Within ML-r²SCAN, Ir at infinite dilution in Ni is found to have an impurity solution energy relative to its pure element of 0.1 eV.
Palladium-site cerium in orthorhombic MgPdPt₂O₆ [No. 65] was studied in ML-HSE06 (remark: further charges may be stable), where its (+1/0) thermodynamic transition level above the valence band edge equals 1.8 eV.
orthorhombic Ir₅Ga₆ [No. 71] was studied in ML-r²SCAN, where its formation energy from the elements equals -0.4 eV per atom.
Within an ML model of a dielectric-dependent hybrid + spin-orbit coupling, BaTiO3/CaTiO3 on CaTiO3(001) (remark: this method failed a lab check) is found to have a valence-band edge of BaTiO₃ above that of CaTiO₃ of 0.4 eV.